{"formula": "Mg2CuSiB2Rh4", "sg": "P1", "xc": "ML-r2SCAN", "predicted E_g [eV]": 0.0}